Machine-learning estimates, not calculations

ML-estimated HSE06 gives a nearest-neighbor pair of F replacing an O atom and Be in place of one Hf atom in monoclinic HfO2 (remark: shallow levels aren't counted) a (+1/-1) level measured from the valence band maximum of 1.13 eV.
ML-estimated HSE06 predicts that a Ca_Si substitution paired with F on the O site in low quartz (SiO2) (remark: shallow levels aren't counted) has a transition level above valence band (+2/+1) of 0.45 eV.
ML-HSE06 predicts that an extra, interstitial carbon atom beside a phosphorus atom occupying a zirconium site in baddeleyite (ZrO2) (remark: shallow levels aren't counted) has a transition level above valence band (+3/+1) of 2.85 eV.
ML-HSE06 gives a F interstitial beside an O vacancy in rock-salt MgO (remark: shallow levels aren't counted) a transition level for 0/-1 relative to the VBM of 4.61 eV.
surrogate HSE06 predicts that a complex of a Li_Al substitution and interstitial Fe in wurtzite AlN (remark: shallow levels aren't counted) has a transition level above valence band (+2/+1) of 0.83 eV.
surrogate HSE06 predicts that B on Al's site next to F on O's site in rhombohedral LaAlO3 (remark: shallow levels aren't counted) has a thermodynamic charge transition level (+2/+1) from the valence band of 0.31 eV.
ML-predicted HSE06 gives P on Ti's site next to a vacancy of Sr in tetragonal SrTiO3 (remark: shallow levels aren't counted) a ε(-1/-3) referenced to the valence band edge of 3.37 eV.
surrogate HSE06 predicts that K on Ga's site next to Si on Ga's site in zinc-blende GaAs [F-43m] (remark: shallow levels aren't counted) has a transition level above valence band (0/-1) of 0.35 eV.